Surrogate-model predictions

cubic TmMg(110)/L12 ThRh3(100) stack by estimated r²SCAN+rVV10 → work of separation per unit area 4.31 J/m²
Fd-3m LaRh2(100) on Fd-3m MgSc2S4(100) by estimated r²SCAN+rVV10 (remark: this method failed a lab check: work of separation) → work of separation per unit area 1.97 J/m²
rhombohedral Bi(0001)/cubic MgAu(100) stack by estimated r²SCAN+rVV10 → work of separation per unit area 0.94 J/m²
CaF2-type NiSi2(111)/zircon-type HfSiO4(100) stack by estimated r²SCAN+rVV10 (remark: this method failed a lab check: work of separation) → work of separation per unit area 0.88 J/m²
hexagonal YGa2(11-20)/orthorhombic RuB2(100) stack by estimated r²SCAN+rVV10 → work of separation per unit area 2.74 J/m²
cubic Rb2TeCl6(111)/hexagonal MnTe(0001) stack by estimated r²SCAN+rVV10 → work of separation per unit area 0.2 J/m²
trigonal MgBr2(0001)/tetragonal TeO2(110) stack by estimated r²SCAN+rVV10 → work of separation per unit area 0.17 J/m²
Pnnm CuSe2(010) on R-3m Bi2GeTe4(0001) by estimated r²SCAN+rVV10 (remark: this method failed a lab check: work of separation) → work of separation per unit area 0.3 J/m²
delafossite PtCoO2(0001)/tetragonal Pd4S(001) stack by estimated r²SCAN+rVV10 → work of separation per unit area 4.36 J/m²
L12 VRh3(110)/polar orthorhombic ZrO2(110) stack by estimated r²SCAN+rVV10 (remark: this method failed a lab check: work of separation) → work of separation per unit area 2.72 J/m²
cubic Laves phase LuIr2(100)/rhombohedral MgTiO3(01-12) stack by estimated r²SCAN+rVV10 (remark: this method failed a lab check: work of separation) → work of separation per unit area 2.35 J/m²
Ni(111) on a C54-structured TiSi2(010) substrate by estimated r²SCAN+rVV10 (remark: this method has passed no lab check, and failed one on pairs that react) → interface separation energy 4.11 J/m²